A fitted model's guesses for possibly hypothetical materials:

ML-r²SCAN+rVV10 predicts that tetragonal YPO4(100) with a cubic LiF(100) overlayer, coincidence cell 2 (remark: this method failed a lab check) has a work of separation W_sep of 0.57 J m-2.
ML-r²SCAN with HSE06's shift gives WO3-TeO2 glass (43 mol% TeO2, balance WO3) (remark: a learned potential made the glass; this method failed a lab check) a predicted Tauc bandgap E_g of 3.68 eV.
ML-r²SCAN on a learned potential's paths gives Ir vacancy (V(Ir)) diffusion in TaIr7 (P-6m2) (path: the easiest) an E_m of 2.47 eV.
ML-r²SCAN with HSE06 band edges predicts that Ni3Sb in contact with AlGaN2(10-10) (remark: this method failed a lab check) has a Schottky barrier to the conduction band of 2.05 eV.
ML-r²SCAN+rVV10 predicts that BiAlCl6 (P-1) has an average electron effective mass of 2.02 m0.
ML-r²SCAN with HSE06 band edges predicts that a N antisite on the Mo site in AlMo2N5 (C222) (in the growth that favours it most) (remark: further charges may be stable) has a formation energy ΔE_f with the Fermi level at the center of the bandgap of 5.31 eV.
ML-r²SCAN gives YCo6P4 (P-6m2) a bulk modulus of 207 GPa.
ML-r²SCAN with HSE06's shift predicts that amorphous La24Zr21Ag45S10 (remark: a learned potential made the glass; this method failed a lab check) has a predicted Tauc bandgap E_g of 2.26 eV.